ML-r2SCAN+rVV10 gives the AlPO4(10−12) (berlinite structure)–Zn(0001) interface (remark: this method failed a lab check) a work of separation of 0.3 J/m².

ML-r2SCAN+rVV10 predicts that CuAu(101) on LaOBr(001) (matlockite structure) (remark: this method failed a lab check) has a work of separation of 0.4 J/m².

ML-r2SCAN+rVV10 gives the Mo2N(001) (anti-anatase structure)–Ag(001) interface (remark: this method failed a lab check) a work of separation of 2.3 J/m².

ML-r2SCAN+rVV10 predicts that the GaN(10−10) (wurtzite structure)–W(110) interface (remark: this method failed a lab check) has a work of separation of 3.0 J/m².

ML-r2SCAN+rVV10 gives the V-ended V3Si(001) (A15 structure)–Mo(110) interface (remark: this method failed a lab check) a work of separation of 4.8 J/m².

ML-r2SCAN+rVV10 predicts that the TaSi2(0001) (C40 structure)–Zn(0001) interface (remark: this method failed a lab check) has a work of separation of 2.3 J/m².

ML-r2SCAN+rVV10 gives the CdF2(110) (fluorite structure)–CoAl(110) interface (remark: this method failed a lab check) a work of separation of 1.5 J/m².

ML-r2SCAN+rVV10 predicts that the Al2O3(01−12) (corundum structure)–In(101) interface (remark: this method failed a lab check) has a work of separation of 0.6 J/m².